Estimates, from a fitted model

ML-estimated enthalpy of formation [eV per atom]:
Sr3InO (Pm-3m), -1.46
Ni2C (P63/mmc), 0.08
Na2PtF6, -2.27
Sb12O29, -1.46
CaMn3Sn2, -0.27
Na3Yb6MnF23, -3.90
Rb2NaCeBr6 (Fm-3m), -2.11
NiAg, 0.15
NdO2, -3.24
CaFeTe2, -0.92
Si2NF5, -3.00
VHSeO5, -1.52
Na3Au11, -0.19
NaBeH3, -0.21
Sc2Pd, -0.69
BMnCo2, -0.30
Fe0.66Sb1.34O4, -1.63
Rb2H6Te, -0.30
RbCu3, 0.10
CoRhF6, -1.92
Cr0.0672In0.7728Te (Fm-3m), -0.38
GdO3, -2.46
Mo0.4P0.6O2, -2.24
Y4P3 (I-43d), -1.55
N3H4, 0.02
Y8Mn9S21, -1.72
CeFO, -4.15
Li2Ti, 0.06
MgPO4, -2.81
Gd0.1H2.9La0.9, -0.62
K3EuSn6Cl18, -1.56
Sm7Si4Br3O17, -3.48